| crystal | space group | method | crystal density [g/cm3] |
|---|---|---|---|
| O₃Rh₂Zn | P4/mmm, No. 123 | ML-r2SCAN | 8.0 |